formula  space group  case  functional  remark  defect formation energy of the +2 charge state for EF at the valence band edge [eV]
ordered Mg0.5Zn0.5O  R-3m  N dopant on an O site, in the growth that favours it most  ML-r2SCAN with HSE06 band edges  further charges may be stable  1.32
BaCr3O10  P21/c  Ba vacancy, in the growth that favours it most  ML-r2SCAN with HSE06 band edges  further charges may be stable  1.19